Neural-network predictions (not calculations):

Calculations on Ag(111) on BeO(10−10) (wurtzite structure) with ML-r2SCAN+rVV10 with HSE06 band edges yield an electron barrier of 5.25 eV.

With ML-r²SCAN, we obtain for B22Cu3Se4 in P-3m1, No. 164 an estimated band gap of 0.89 eV.

Calculations on La2O2Te(103) with a Mg2Sn(110) overlayer with ML-r2SCAN+rVV10 (remark: this method failed a lab check) yield a work of separation of 0.81 J/m².

With ML-r2SCAN and r2SCAN+rVV10, we obtain for AgIn14CrSr8Te17Se14 in P-1, No. 2 a static permittivity of 13.9.

Calculations on Rh7Pd5Co in Pmmn, No. 59 with ML-r²SCAN yield a plasma frequency of 4.40 eV.

With ML-r2SCAN+rVV10, we obtain for a (010) slab of CdPt2K2 in Immm, No. 71 a surface energy of 0.63 J/m2.

With ML-r²SCAN, we obtain for the ScCu2Ga/InAs(001) contact an interface energy of -0.11 J/m².

With ML-r²SCAN, we obtain for a (10-14) slab of As2Te2Se in R-3m, No. 166 an ionization energy of 5.05 eV.